Machine-learning estimates, not calculations

1. CaF2 (Fm-3m), Ta migration by the interstitial mechanism, fluorite-type, charge +2: estimated r²SCAN migration barrier 2.27 eV
2. AlN, sodium interstitial defect neighboring substitutional germanium on the aluminum site: ML-estimated HSE06 E_bind for (Ge_Al–Na_i)⁻¹ from Ge_Al⁻¹ + Na_i⁺¹ + e⁻ (isolated defects minus complex) 1.3 eV
3. GaN, substitutional nickel on the gallium site neighboring substitutional manganese on the gallium site: estimated HSE06 (remark: shallow levels aren't counted) (−1/−2) double acceptor level above the valence band 2.17 eV
4. tetragonal SrTiO3 (I4/mcm, No. 140), substitutional iron on the strontium site neighboring substitutional beryllium on the strontium site: ML-predicted HSE06 (remark: shallow levels aren't counted) (+1/0) donor level above the valence band 1.56 eV
5. beta-Si3N4, hydrogen interstitial defect neighboring substitutional phosphorus on the nitrogen site: surrogate HSE06 E_bind for (P_N–H_i)⁺¹ from P_N⁰ + H_i⁺¹ (isolated defects minus complex) 0.4 eV
6. tetragonal rutile SnO2, substitutional tungsten on the tin site neighboring substitutional tantalum on the tin site: ML-HSE06 (remark: shallow levels aren't counted) (+2/+1) double donor level above the valence band 2.32 eV
7. 2H-MoS2 (P63/mmc), F on S's site next to La on Mo's site: ML-HSE06 E_bind for EF at the CBM (isolated defects minus complex) 1.06 eV
8. Si, chromium interstitial defect neighboring a cobalt interstitial defect: estimated HSE06 (remark: shallow levels aren't counted) (+1/0) donor level above the valence band 1.14 eV
9. monoclinic HfO2 (P21/c, No. 14), diffusion of interstitial boron, 1- charge state: estimated r²SCAN migration barrier 1.92 eV
10. tetragonal ZrO2 (P42/nmc, No. 137), aluminum–vacancy pair moving on the zirconium sublattice, 5- charge state: ML-HSE06 migration barrier 2.67 eV
11. monoclinic Ga2O3, gallium vacancy defect neighboring a gallium vacancy defect: ML-estimated HSE06 E_bind for (Vac_Ga–Vac_Ga)⁻² from Vac_Ga⁻¹ + Vac_Ga⁻¹ (isolated defects minus complex) 0.62 eV
12. 4H-SiC (P63mc, No. 186), substitutional scandium on the carbon site neighboring substitutional iodine on the silicon site: ML-estimated HSE06 E_bind for (I_Si–Sc_C)⁺³ from I_Si⁺³ + Sc_C⁰ (isolated defects minus complex) 1.52 eV
13. 2H-WSe2 (P63/mmc), La on W's site next to Ti on W's site: estimated HSE06 E_bind for (La_W–Ti_W)⁻¹ from La_W⁰ + Ti_W⁻¹ (isolated defects minus complex) 0.75 eV
14. MgO, substitutional tin on the magnesium site neighboring substitutional fluorine on the oxygen site: surrogate HSE06 E_bind for neutral defects (isolated defects minus complex) 1.25 eV
15. cubic BN (F-43m, No. 216), substitutional carbon on the boron site neighboring substitutional arsenic on the boron site: surrogate HSE06 (remark: shallow levels aren't counted) (+1/−1) transition level above the valence band 4.69 eV
16. monoclinic HfZrO4 (Pc, No. 7), substitutional lanthanum on the zirconium site neighboring substitutional germanium on the hafnium site, ordered arrangement of the alloy atoms: ML-estimated HSE06 (remark: shallow levels aren't counted) (−1/−3) transition level above the valence band 4.45 eV
17. InGaAs2 (P-4m2), Pt migration by the interstitial mechanism, ordered zinc-blende, charge 0: ML-HSE06 migration barrier 0.48 eV
18. theta-Al2O3, substitutional zinc on the aluminum site neighboring substitutional scandium on the aluminum site: ML-HSE06 E_bind for neutral defects (isolated defects minus complex) 0.12 eV
19. InP, substitutional yttrium on the indium site neighboring substitutional magnesium on the indium site: ML-HSE06 E_bind for neutral defects (isolated defects minus complex) 0 eV
20. α-quartz SiO2, substitutional nitrogen on the oxygen site neighboring substitutional aluminum on the silicon site: surrogate HSE06 E_bind for (Al_Si–N_O)⁻¹ from Al_Si⁻¹ + N_O⁰ (isolated defects minus complex) -0.15 eV
21. ZnO, interstitial zinc neighboring substitutional lanthanum on the zinc site: estimated HSE06 E_bind for neutral defects (isolated defects minus complex) -0.3 eV
22. tetragonal HfSiO4 (I41/amd, No. 141), substitutional yttrium on the hafnium site neighboring substitutional antimony on the silicon site: ML-HSE06 E_bind for (Sb_Si–Y_Hf)⁰ from Sb_Si⁺¹ + Y_Hf⁻¹ (isolated defects minus complex) 0.37 eV
23. rutile GeO2, nitrogen interstitial defect neighboring a hydrogen interstitial defect: surrogate HSE06 (remark: shallow levels aren't counted) (+3/+2) triple donor level above the valence band 0.41 eV
24. Ge, nickel interstitial defect neighboring substitutional nitrogen: estimated HSE06 (remark: shallow levels aren't counted) (+1/−1) transition level above the valence band 0.15 eV
25. bixbyite In2O3, substitutional manganese on the indium site neighboring substitutional hafnium on the indium site: surrogate HSE06 E_bind for (Hf_In–Mn_In)⁺² from Hf_In⁺¹ + Mn_In⁺¹ (isolated defects minus complex) -0.23 eV
26. GaAs, substitutional antimony on the gallium site neighboring substitutional carbon on the gallium site: ML-predicted HSE06 (remark: shallow levels aren't counted) (+3/+1) transition level above the valence band 0.62 eV
27. BAs (F-43m), Ba migration by the vacancy mechanism, zinc-blende, on B's site, paired with a vacancy of B, charge +2: ML-predicted r²SCAN migration barrier 3.72 eV
28. Sc2O3 (Ia-3), La migration by the interstitial mechanism, bixbyite, charge +3: estimated r²SCAN migration barrier 2.33 eV
29. hexagonal La2O3, substitutional hafnium on the lanthanum site neighboring substitutional gallium on the lanthanum site: ML-HSE06 (remark: shallow levels aren't counted) (+1/−1) transition level above the valence band 4.29 eV
30. ZnTe (F-43m), As migration by the interstitial mechanism, zinc-blende, charge +1: surrogate r²SCAN migration barrier 0.47 eV